{"compound": "Zn2Cd3As10Se20", "space_group": "Im-3", "system": "temperature: 300 K", "method": "ML-r²SCAN", "isotopically pure lattice thermal conductivity [W/(m K)]": 0.59}
{"compound": "Zn3In2Se6", "space_group": "R3", "method": "ML-r2SCAN+rVV10", "mean lattice thermal conductivity with one isotope of each element at 300 K by the Boltzmann equation in r2SCAN [W/(m K)]": 4.4}
{"compound": "Ca4SnP4", "space_group": "P-43n", "system": "temperature: 300", "method": "ML-r2SCAN+rVV10", "mean lattice thermal conductivity with one isotope of each element at 300 K by the Boltzmann equation in r2SCAN [W/(m K)]": 2.70}
{"compound": "Mg3CoSb2O9", "space_group": "P-3m1", "system": "temperature: 300 K", "method": "ML-r2SCAN+U", "isotopically pure lattice thermal conductivity [W/(m K)]": 8.4}
{"compound": "Sr3YCoO6", "space_group": "R-3c", "system": "temperature: 300 K", "method": "ML-r2SCAN+U", "isotopically pure lattice thermal conductivity [W/(m K)]": 7.6}
{"compound": "Na4NiTeO6", "space_group": "P-1", "system": "temperature: 300 K", "method": "ML-r2SCAN+U", "isotopically pure lattice thermal conductivity [W/(m K)]": 3.9}
{"compound": "La2Se2S", "space_group": "Immm", "system": "at 300 K", "method": "ML-r2SCAN+rVV10", "isotopically pure lattice thermal conductivity [W/(m K)]": 4.6}
{"compound": "YInAs2O8", "space_group": "Cmcm", "system": "temperature: 300 K", "method": "ML-r²SCAN", "isotopically pure lattice thermal conductivity [W/(m K)]": 5.9}
{"compound": "LaIn3S6", "space_group": "P21/m", "method": "ML-r2SCAN+rVV10", "mean lattice thermal conductivity with one isotope of each element at 300 K by the Boltzmann equation in r2SCAN [W/(m K)]": 1.50}
{"compound": "RbBS2", "space_group": "R-3c", "system": "at 300 K", "method": "ML-r²SCAN", "isotopically pure lattice thermal conductivity [W/(m K)]": 0.50}
{"compound": "Sr4Sn11ReO16", "space_group": "P-3m1", "method": "ML-r²SCAN", "mean lattice thermal conductivity with one isotope of each element at 300 K by the Boltzmann equation in r2SCAN [W/(m K)]": 2.17}
{"compound": "antimony sulfobromide", "space_group": "P21/c", "system": "temperature: 300 K", "method": "ML-r2SCAN+rVV10", "isotopically pure lattice thermal conductivity [W/(m K)]": 1.07}
{"compound": "Zn2P2SbAs3", "space_group": "C2", "method": "ML-r²SCAN", "mean lattice thermal conductivity with one isotope of each element at 300 K by the Boltzmann equation in r2SCAN [W/(m K)]": 10.1}
{"compound": "K6Hf5Tl4Cu10Se20", "space_group": "C2/m", "system": "temperature: 300 K", "method": "ML-r2SCAN+rVV10", "isotopically pure lattice thermal conductivity [W/(m K)]": 0.49}
{"compound": "Cu2ZnGeTeS3", "space_group": "P1", "method": "ML-r2SCAN+rVV10", "mean lattice thermal conductivity with one isotope of each element at 300 K by the Boltzmann equation in r2SCAN [W/(m K)]": 6.8}
{"compound": "Rb4NpO5", "space_group": "I4/m", "system": "at 300 K", "method": "ML-r²SCAN", "isotopically pure lattice thermal conductivity [W/(m K)]": 2.20}
{"compound": "Zr2Ru3As2", "space_group": "R3m", "system": "at 300 K", "method": "ML-r²SCAN", "isotopically pure lattice thermal conductivity [W/(m K)]": 7.8}
{"compound": "Ba3InP3", "space_group": "Pnma", "system": "temperature: 300", "method": "ML-r²SCAN", "mean lattice thermal conductivity with one isotope of each element at 300 K by the Boltzmann equation in r2SCAN [W/(m K)]": 1.37}
{"compound": "Ba16PbPt7O24", "space_group": "Amm2", "system": "temperature: 300 K", "method": "ML-r²SCAN", "isotopically pure lattice thermal conductivity [W/(m K)]": 1.84}
{"compound": "YSc2N3", "space_group": "Immm", "system": "temperature: 300 K", "method": "ML-r²SCAN", "isotopically pure lattice thermal conductivity [W/(m K)]": 10.6}
{"compound": "La8Gd7YSi7GeO40", "space_group": "P-1", "system": "at 300 K", "method": "ML-r²SCAN", "isotopically pure lattice thermal conductivity [W/(m K)]": 1.98}
{"compound": "InGa7Sb8", "space_group": "F-43m", "system": "temperature: 300 K", "method": "ML-r2SCAN+rVV10", "isotopically pure lattice thermal conductivity [W/(m K)]": 21.8}
{"compound": "Be2PtSe2S", "space_group": "P-4m2", "system": "temperature: 300", "method": "ML-r²SCAN", "mean lattice thermal conductivity with one isotope of each element at 300 K by the Boltzmann equation in r2SCAN [W/(m K)]": 30.8}
{"compound": "Tm8Bi6Te3C3S12", "space_group": "Pm", "system": "temperature: 300 K", "method": "ML-r2SCAN+rVV10", "isotopically pure lattice thermal conductivity [W/(m K)]": 1.99}